Calculated results with some random noise added

1. wurtzite GaN in P63mc, C on N's site next to P on N's site: approximate HSE06 hybrid DFT binding energy (positive if they attract) (C_N(0) + P_N(+1) → C_N–P_N(+1)) 0.71 eV
2. 2H-AlN, Zn–H complex (Zn_Al–H_i): approximate HSE06 hybrid DFT transition level above valence band (0/-2) 3.94 eV
3. corundum (Al2O3), Mg–Zr complex (MgAl–ZrAl): approximate HSE06 hybrid DFT binding energy (positive if they attract) (Fermi level at the conduction band's bottom) -0.58 eV
4. 2H-MoS2, Cl–F complex (ClS–FS): approximate HSE06 hybrid DFT transition level above valence band (+1/0) 0.8 eV
5. monoclinic HfO2 in P21/c, C–Sn complex (CO–SnHf): approximate HSE06 hybrid DFT transition level above valence band (+4/+2) 2.4 eV
6. diamond cubic Si, Pt–S complex (PtSi–SSi): approximate HSE06 hybrid DFT binding energy (positive if they attract) (between neutral defects) 1.85 eV
7. 4H-CSi, H–H complex (H_i–H_i): approximate HSE06 hybrid DFT binding energy (positive if they attract) (H_i(-1) + H_i(+1) → H_i–H_i(0)) 1.89 eV
8. monoclinic HfO4Zr in Pc, La–W complex (LaHf–WHf), ordered alloy structure: approximate HSE06 hybrid DFT (remark: some electrons of La_Hf–W_Hf(-4) may be the host's own; some electrons of W_Hf(-3) may be the host's own) binding energy (positive if they attract) (La_Hf(-1) + W_Hf(-3) → La_Hf–W_Hf(-4)) 0.3 eV
9. Pt in Fm-3m, Cr migration by the vacancy mechanism, fcc, on Pt's site, paired with a vacancy of Pt: approximate r2SCAN meta-GGA (remark: In r2SCAN the guest polarises the host, so that the supercell has 14 Bohr magnetons at the lowest form, and 8 at the saddle) migration barrier (in all three dimensions) 1.3 eV
10. Ge-I, Al–P complex (AlGe–PGe): approximate HSE06 hybrid DFT binding energy (positive if they attract) (Fermi level at the valence band's top) 0.61 eV
11. cubic InP in F-43m, Mg–Zn complex (MgIn–ZnIn): approximate HSE06 hybrid DFT binding energy (positive if they attract) (between neutral defects) 0.43 eV
12. monoclinic ZrO2 in P21/c, C on O's site next to Sc on Zr's site: approximate HSE06 hybrid DFT binding energy (positive if they attract) (between neutral defects) 3.1 eV
13. beta-Ga2O3 in C2/m, Mg–Sn complex (MgGa–SnGa): approximate HSE06 hybrid DFT binding energy (positive if they attract) (Mg_Ga(-1) + Sn_Ga(+1) → Mg_Ga–Sn_Ga(0)) 0.47 eV